Machine-learning estimates, not calculations

Mo3B2(110) (P4/mbm)/Co(10-10) (P63/mmc) was studied in ML-predicted r²SCAN+rVV10, where its work of separation equals 5.3 J m⁻².
KLaS2(0001) (R-3m)/ZrO2(100) (Pca21) was studied in ML-predicted r²SCAN+rVV10, where its work of separation equals 0.3 J m⁻².
Ti2N(210) (P42/mnm)/CuInTe2(103) (I-42d) was studied in ML-predicted r²SCAN+rVV10 (remark: this method failed a lab check: work of separation), where its work of separation equals 2.5 J m⁻².
Co(10-11) (P63/mmc)/ZnSiO3(110) (C2/c) was studied in ML-predicted r²SCAN+rVV10 (remark: this method failed a lab check: work of separation), where its work of separation equals 1.5 J m⁻².
Within ML-predicted r²SCAN+rVV10, MoP(10-11) (P-6m2)/TiAlN2(110) (P4/mmm) [rock salt (100)] is found to have a work of separation of 2.2 J m⁻².
Within ML-predicted r²SCAN+rVV10, LuPd(110) (Pm-3m)/W5Si3(100) (I4/mcm) is found to have a work of separation of 2.4 J m⁻².
TiSe(10-10) (P63/mmc)/Rb2CaH4(001) (I4/mmm) was studied in ML-predicted r²SCAN+rVV10 (remark: this method failed a lab check: work of separation), where its work of separation equals 0.2 J m⁻².
Mo3Si(110) (Pm-3n)/Pt2Ge(10-10) (P-62m) was studied in ML-predicted r²SCAN+rVV10, where its work of separation equals 4.6 J m⁻².
Ta2C(01-11) (P-3m1)/IrSi(010) (Pnma) was studied in ML-predicted r²SCAN+rVV10, where its work of separation equals 3.8 J m⁻².
Within ML-predicted r²SCAN+rVV10, Ru2Si(100) (Pnma)/WC(10-10) (P-6m2) is found to have a work of separation of 5 J m⁻².
Within ML-predicted r²SCAN+rVV10, Na(110) on HfO2(001) (baddeleyite structure) (remark: this method failed a lab check: a work of adhesion's change between two substrates) is found to have a work of separation of 0.9 J m⁻².
Mo2GaC(10-12) (P63/mmc)/TaRu(101) (P4/mmm) was studied in ML-predicted r²SCAN+rVV10, where its work of separation equals 4.4 J m⁻².